Estimated by a model fitted to DFT

[ML-predicted r²SCAN+rVV10] cubic FeCo(110) deposited on tetragonal Mo5Si3(110): work of separation W_sep = 4.47 J m⁻²
[ML-predicted r²SCAN+rVV10] trigonal CaCd2P2(0001) deposited on tetragonal ZrO2(101): work of separation W_sep = 0.69 J m⁻²
[ML-predicted r²SCAN+rVV10] P63/mmc Mg(10-10) on P6/mmm CoSn(0001): work of separation W_sep = 2.43 J m⁻²
[ML-predicted r²SCAN+rVV10] Fm-3m ScB12(111) on Cmcm CaAg(010): work of separation W_sep = 2.96 J m⁻²